Surrogate-model predictions (not calculations):

[ML-r2SCAN+rVV10] rhombohedral bismuth [R-3m], isolated Al impurity: impurity solution energy relative to its pure element = 0.83 eV